compound  theory  interface energy [J m-2]
TiFe2/boron arsenide (001) interface  ML-DFT (r2SCAN)  1.83
zirconium/beryllium telluride (110) interface  ML-DFT (r2SCAN)  -0.24
tantalum trialuminide/silicon (111) interface  ML-DFT (r2SCAN)  1.26
TiGa3/aluminum antimonide (110) interface  ML-DFT (r2SCAN)  1.12
PtSn/α-Ga2O3 (11-20) interface  ML-DFT (r2SCAN)  1.55
erbium arsenide/H-terminated diamond (111) interface  ML-DFT (r2SCAN)  0.29
zirconium digermanide/Ga2AsSb (001) interface  ML-DFT (r2SCAN)  0.25
triiron silicide/c-BN (110) interface  ML-DFT (r2SCAN)  4.45
YNi/Ga2AsP (001) interface  ML-DFT (r2SCAN)  -1.53
Ir2Si/α-Ga2O3 (0001) interface  ML-DFT (r2SCAN)  0.90
VNi2 on GaN(10-10)  ML-DFT (r2SCAN)  1.81
zirconium trialuminide/cadmium selenide (10-10) interface  ML-DFT (r2SCAN)  0.61